These calculated values have been blurred a little, so none is exact

formula, space group, system, method, remark, result
beta-Ga2O3, -, C on O's site next to Fe on Ga's site, approximate HSE06, the host may rearrange around C_O–Fe_Ga(+6); C_O–Fe_Ga(+6) may not be converged; C_O(+5) may not be converged, fixed-charge binding energy for C_O(+5) + Fe_Ga(+1) → C_O–Fe_Ga(+6) 2.32 eV
zinc-blende ZnS, -, nearest-neighbor pair of a vacancy on the S site and substitutional Cl on the S sublattice, approximate HSE06, -, pair binding energy (Cl_S(+1) + v_S(+2) → Cl_S–v_S(+3)) -0.73 eV
sapphire (Al2O3), -, Ti on Al's site next to Zn on Al's site, approximate HSE06, -, binding energy of the -2 complex -1.05 eV
GaN, P63mc, "tin migration by the vacancy mechanism, wurtzite, on Ga's site, paired with a vacancy of Ga, charge -2", approximate r2SCAN, -, migration barrier (within the (0 0 1) plane) 2.65 eV
HfZrO4, Pc, "nearest-neighbor pair of a vacant O site and a W_Hf substitution, an ordered alloy", approximate HSE06, -, +4/+3 thermodynamic level (from VBM) 3.1 eV
"SiGe, ordered as zinc blende (the real alloy is random)", -, nearest-neighbor pair of a V_Si vacancy and a vacancy on the Si site, approximate HSE06, v_Si–v_Si(0) can rearrange into a lower defect; v_Si–v_Si can rearrange into a lower defect, binding energy (positive if they attract) (between neutral defects) 0.82 eV
hexagonal GeO2, -, substitutional Si on the Ge site and the Y-on-Ge substitution side by side, approximate HSE06, Si_Ge–Y_Ge can rearrange into a lower defect; Y_Ge can rearrange into a lower defect, "energy lowering upon pairing, Si_Ge(0) + Y_Ge(-1) → Si_Ge–Y_Ge(-1) 0.39 eV"
3C-SiC, -, N_C-V_Si complex, approximate HSE06, v_Si can rearrange into a lower defect, binding energy of the neutral pair 2.23 eV